ML-DD-RSH-CAM with spin-orbit coupling gives Ag3ScGeO5 (P-1) a predicted band gap of 2.81 eV.